Estimates, from a fitted model

# ML-estimated band gap [electron volts]; ML-estimated volume per atom [Å³ per atom]; ML-estimated highest zone-center phonon frequency [cm⁻¹]; ML-estimated enthalpy of formation from the elements [eV atom⁻¹]; ML-estimated θ_D [K]
Cs₂ZrI₆ 2.3 43.9 190 -1.47 107
R3̄m Zn₀.₁Cu₀.₉RhO₂ 1.9 11.60 680 -0.84 348
SrGaGeH 0.76 19.60 1100 -0.48 334
Rb₂La₃PbF₁₅ 5.6 15.98 520 -3.60 258
Co₂Te₃Se₈ 0.9 24.2 270 -0.18 192
Li₀.₁Zn₀.₉Ge₁.₅Ga₀.₅N₃ 3.2 11.58 810 -0.46 596
TeBr₂ 1.9 33.8 220 -0.32 125
K0.96Cs0.04Cl 8.4 31.8 150 -2.27 221